Rough figures, taken from calculations and perturbed at random

With approximate r2SCAN, we obtain for migration of the F interstitial in rutile SnO$_{2}$ (P4$_{2}$/mnm) (q=+1) a migration energy barrier along the [1 1 0] direction of 1.3 eV.
Calculations on a pair made of an O vacancy defect and Sr incorporated on the Hf sublattice (Vac$_{O}$–Sr$_{Hf}$) in o-HfO$_{2}$ (Pca2$_{1}$) with approximate HSE06 yield a (-/2-) CTL above the VBM of 4.84 eV.
With approximate HSE06, we obtain for a pair made of Sr incorporated on the La sublattice and Hf incorporated on the La sublattice (Sr$_{La}$–Hf$_{La}$) in A-La$_{2}$O$_{3}$ a complex binding energy (isolated defects minus complex) for (Hf$_{La}$–Sr$_{La}$)′′ from Hf$_{La}$′ + Sr$_{La}$′ of 0.31 eV.
Calculations on a pair made of H in an interstitial position and N incorporated on the As sublattice (H$_{i}$–N$_{As}$) in zinc-blende GaAs (F$\bar{4}$3m) with approximate HSE06 yield a complex binding energy (isolated defects minus complex) for E$_{F}$ = E$_{v}$ + E$_{g}$/2 of 1.65 eV.